These notes report only estimates from a machine-learned model of what the named methods would give, not calculations or measurements. Some random noise has been added.

According to ML-estimated r2SCAN+rVV10, the work of separation after relaxation for the Al(111)/MgB-ended aluminium diboride-type MgB2(10-14) junction incorporating 7.8e14 atoms/cm² of F (remark: this method has passed no lab check, and failed one on pairs that react) equals about 0.82 J/m2.
Our ML-estimated HSE06 estimate of the defect-defect binding energy for the nearest-neighbour pair of S substituting for Ge and Cu on a host lattice site in Ge (Fd-3m) (remark: all defects neutral) is 1.8 eV.
The ML-estimated r2SCAN data give the impurity-modified work of separation for a film of Cu(111) on C40-type TaSi2(0001) with C at an areal density of 14.0 nm^-2 at the interface (remark: not checked against measurements) as about 2.1 J/m2.
Applied to one W atom in an interstitial position at the Pt2Sn3/Si(001) interface (remark: an idealized interface), ML-estimated r2SCAN gives the interface segregation energy (referenced to the dopant inside the semiconductor, negative if the best interface site attracts it) as -2.0 eV.
For an extra C atom between lattice sites trapped by a dopant-vacancy complex of composition In2V in Si (remark: all defects neutral), the incremental interstitial binding energy at the ML-estimated HSE06 level of theory is 4.5 eV.
Property: interstitial detachment energy (cost of moving the added interstitial far from the cluster, all species neutral); system: N at an interstitial site added to a vacancy decorated with one Be on adjacent substitutional sites in silicon; ML-estimated HSE06 value: 4.3 eV.
[ML-estimated HSE06] The complex binding energy (sum of the two neutral formation energies minus that of the neutral pair) for Sb at a site normally held by S as a nearest neighbour of a vacancy on the W sublattice in monolayer WS2 is 1.3 eV.
In this work, the pair dissociation energy (energy needed to split the neutral pair into isolated neutral defects) for the Br-on-Ge substitution as a nearest neighbour of an extra Pt atom between lattice sites in SiGe, ordered as zinc blende (the real alloy is random) at the ML-estimated HSE06 level is 2.6 eV.
Checked the ML-estimated r2SCAN+rVV10 work of separation for an interface holding C impurities at 4.8e14 cm⁻² between Cu(111) and Ni2Si(210) (Co2Si structure) (remark: this method has passed no lab check, and failed one on pairs that react) and got 3.13 J/m2.
[ML-estimated r2SCAN] The film-substrate work of separation (including relaxation, with the impurity remaining on the surface where it is more stable) for In(101) bonded to SrO(001) (rock salt structure) with N at 2.5 atoms per nm² in between (remark: not checked against measurements) is about 0.5 J/m2.
Density functional theory with ML-estimated r2SCAN puts the energy of segregation (dopant at the optimal interface site minus dopant in the semiconductor) for F at an interstitial site at the Ni2Ge/Ge(110) interface (remark: an idealized interface) at about -1.47 eV.
Note that the ML-estimated r2SCAN segregation energy for a substitutional Ge atom placed at the Cu-on-Si(111) interface (remark: an idealized interface) is 0.0 eV.
With ML-estimated r2SCAN+rVV10, the relaxed work of separation (cost per unit area of detaching the film, with the impurity on the more favourable face) for Cu(001) on rutile-type SnO2(110) with S at 7.0 atoms per nm² where the two meet (remark: this method failed a lab check: a work of adhesion's change between two substrates) is 0.75 J/m².
For the segregation energy (dopant energy at the best interface site minus that inside the semiconductor) for interstitial O sitting between the Ir film and the Si(110) surface (remark: an idealized interface), the ML-estimated r2SCAN value is -0.53 eV.
Q: What is the ML-estimated HSE06 stepwise interstitial binding energy for Sc at an interstitial site held at the vacancy-centred In4V cluster in silicon (remark: all defects neutral)? A: about 1.45 eV.
Modelling Cu(001) bonded to Ta-ended aluminium diboride-type TaB2(0001) with 0.50 ML of S in between (remark: not checked against measurements) with ML-estimated r2SCAN, one finds that the relaxed interfacial work of separation is 0.87 J/m².
ML-estimated HSE06 | Nb at an interstitial site as a nearest neighbour of a single Cu interstitial in orthorhombic Si2N2O | pair binding energy (neutral charge states, negative if unbound) | about 1.3 eV
For the nearest-neighbour pair of a single Sc interstitial and Ni on the Sc sublattice in Sc2O3, ML-estimated HSE06 gives the neutral-pair binding energy (positive when the pair is more stable than its separate neutral parts) as about 4.36 eV.
